Estimates, from a fitted model

# ML-estimated energy gap [electron volts]; ML-estimated Young's modulus [gigapascals]
Cd0.45Hg0.55Se: 0.70, 41.9
Ce₄Ga₅S₁₃: 2.0, 71
BaMn1.2P2Zn0.8: 0.9, 92
NaH4S4F2: 3.4, 18.3
Ca₂InSnTe₄: 0.9, 45.5
CaYAl₀.₈₅In₀.₁₅O₄: 5.8, 199
Bi₂Te₂.₈Se₀.₂: 0.20, 48.0
EuPCdS4: 2.6, 49.4